Surrogate-model predictions

Formula & Space group & Case & Functional & Result \\
\hline
A-type lanthanum sesquioxide & - & Si–N defect pair (Si_La–N_O) & estimated HSE & pairing energy (N_O^{5+} + Si_La^{+} → (N_O-Si_La)^{6+}, positive if bound) 1.12 eV \\
zincblende gallium monoarsenide & - & Ga-vacancy-assisted migration of Ga-site Nb, charge state -1 & ML-HSE & migration barrier 2.09 eV \\
4H-carborundum & - & H–Sc defect pair (H_i–Sc_Si) & surrogate HSE & pairing energy (Sc_Si^{-} + H_i^{-} → (Sc_Si-H_i)^{2-}, positive if bound) -0.02 eV \\
zinc-blende CdTe & F-43m & Ag on Cd's site next to Ag on Cd's site & estimated HSE & pairing energy (Ag_Cd^{-} + Ag_Cd^{-} → (Ag_Cd-Ag_Cd)^{2-}, positive if bound) -0.28 eV \\